| formula | space group | theory | RI at 589 nm |
|---|---|---|---|
| Nb2Mn4K2Te3Se7 | Immm, no. 71 | ML-r2SCAN+rVV10 shifted to the HSE06 gap | 3.40 |
| C4H4CuBrN2Al | P-1 | ML-r2SCAN+rVV10 shifted to the HSE06 gap | 1.87 |
| BeMgH4 | P4_2/nmc, no. 137 | ML-r2SCAN shifted to the HSE06 gap | 1.86 |
| BiNaTe2 | P2_1/c, no. 14 | ML-r2SCAN+rVV10 shifted to the HSE06 gap | 4.84 |